compound & symmetry & case & functional & remark & formation energy (charge -1, Fermi level at VBM) [eV] \\
\hline
Al$_{4}$GaSb$_{5}$ & No. 44 & Mg at the Al position, at the defect's most favorable μ limit & ML-r2SCAN+rVV10 with HSE06 band edges & further charges may be stable & 1.0 \\
YBO$_{2}$Se & No. 36 & Al at the B position, at the defect's most favorable μ limit & ML-r2SCAN with HSE06 band edges & further charges may be stable & 4.8 \\
DyCsS$_{2}$ & No. 5 & N at the S position, at the defect's most favorable μ limit & ML-r2SCAN+rVV10 with HSE06 band edges & further charges may be stable & 3.3 \\
CaSnO3 & R-3 & N on O's site, in the growth that favours it most & ML-r2SCAN with HSE06 band edges & further charges may be stable & 5.9 \\
FeV(BO3)2 & P2/c & Li on V's site, in the growth that favours it most & ML-r2SCAN with HSE06 band edges & further charges may be stable & 3.4 \\
strontium telluride & No. 225 & Zn at the Sr position, at the defect's most favorable μ limit & ML-r2SCAN+rVV10 with HSE06 band edges & further charges may be stable & 3.9 \\
AgGaGeS4 & I-4 & C on S's site, in the growth that favours it most & ML-r2SCAN with HSE06 band edges & further charges may be stable & 5.6 \\
Be$_{2}$NaCs$_{3}$F$_{8}$ & No. 164 & Na-site vacancy, at the defect's most favorable μ limit & ML-r2SCAN with HSE06 band edges & further charges may be stable & 3.7 \\
aluminum antimonide & No. 186 & C at the Sb position, at the defect's most favorable μ limit & ML-r2SCAN+rVV10 with HSE06 band edges & further charges may be stable & 2.2 \\
copper germanium sulfide & No. 36 & Ge-on-S antisite defect, at the defect's most favorable μ limit & ML-r2SCAN with HSE06 band edges & further charges may be stable & 2.1 \\
gallium(III) arsenide & No. 216 & Ga-on-As antisite defect, at the defect's most favorable μ limit & ML-r2SCAN+rVV10 with HSE06 band edges & further charges may be stable & 2.0 \\
α-aluminium arsenate & - & Si at the Al position, at the defect's most favorable μ limit & ML-r2SCAN with HSE06 band edges & further charges may be stable & 7.3 \\
Ba$_{6}$SrZrAl$_{6}$O$_{18}$ & No. 148 & O-site vacancy, at the defect's most favorable μ limit & ML-r2SCAN with HSE06 band edges & further charges may be stable & 6.9 \\
titanium(IV) sulfide & No. 164 & In at the Ti position, at the defect's most favorable μ limit & ML-r2SCAN+rVV10 with HSE06 band edges & further charges may be stable & 1.3 \\
AgCd2AlS4 & I-42m & Ag on Cd's site, in the growth that favours it most & ML-r2SCAN with HSE06 band edges & further charges may be stable & 1.5 \\
AlInCu$_{2}$S$_{4}$ & No. 121 & N at the S position, at the defect's most favorable μ limit & ML-r2SCAN with HSE06 band edges & further charges may be stable & 3.1 \\
BaSr4Au2O8 & I4/mmm & interstitial H, in the growth that favours it most & ML-r2SCAN with HSE06 band edges & further charges may be stable & 3.9 \\
ZnBa$_{2}$Si$_{2}$O$_{7}$ & No. 15 & Ba-on-Zn antisite defect, at the defect's most favorable μ limit & ML-r2SCAN with HSE06 band edges & further charges may be stable & 8.4 \\
LuSeO$_{3}$F & No. 14 & F-site vacancy, at the defect's most favorable μ limit & ML-r2SCAN with HSE06 band edges & further charges may be stable & 7.2 \\
AlMgAsTe & No. 156 & Sb at the Te position, at the defect's most favorable μ limit & ML-r2SCAN+rVV10 with HSE06 band edges & further charges may be stable & 1.7 \\
ZrGaHgN$_{3}$ & No. 9 & O at the N position, at the defect's most favorable μ limit & ML-r2SCAN with HSE06 band edges & further charges may be stable & 3.6 \\
barium disilicide & No. 62 & As at the Si position, at the defect's most favorable μ limit & ML-r2SCAN with HSE06 band edges & further charges may be stable & 2.0 \\
cadmium(II) sulfide & No. 225 & In at the Cd position, at the defect's most favorable μ limit & ML-r2SCAN with HSE06 band edges & further charges may be stable & 2.2 \\
GeSe2 & P21/c & F on Se's site, in the growth that favours it most & ML-r2SCAN+rVV10 with HSE06 band edges & further charges may be stable & 2.5 \\
Hg$_{7}$Rb$_{2}$S$_{8}$ & No. 164 & S-on-Rb antisite defect, at the defect's most favorable μ limit & ML-r2SCAN+rVV10 with HSE06 band edges & further charges may be stable & 2.3 \\
MoNiKO$_{4}$F & No. 15 & H interstitial, at the defect's most favorable μ limit & ML-r2SCAN with HSE06 band edges & further charges may be stable & 5.9 \\
BeSiAsP & No. 9 & In at the Si position, at the defect's most favorable μ limit & ML-r2SCAN with HSE06 band edges & further charges may be stable & 1.5 \\
Ba$_{2}$O$_{5}$Se & No. 14 & Ba-on-O antisite defect, at the defect's most favorable μ limit & ML-r2SCAN with HSE06 band edges & further charges may be stable & 6.9 \\
CuGa2AsTe2 & I-4m2 & Ge on Ga's site, in the growth that favours it most & ML-r2SCAN+rVV10 with HSE06 band edges & further charges may be stable & 2.0 \\
SnAu$_{2}$K$_{2}$S$_{4}$ & No. 2 & As at the S position, at the defect's most favorable μ limit & ML-r2SCAN+rVV10 with HSE06 band edges & further charges may be stable & 2.7 \\
silver tetrathiophosphate & No. 31 & O at the S position, at the defect's most favorable μ limit & ML-r2SCAN with HSE06 band edges & further charges may be stable & 2.9 \\
corundum-type Nb$_{2}$Mg$_{4}$O$_{9}$ & - & Ti at the Nb position, at the defect's most favorable μ limit & ML-r2SCAN with HSE06 band edges & further charges may be stable & 2.4 \\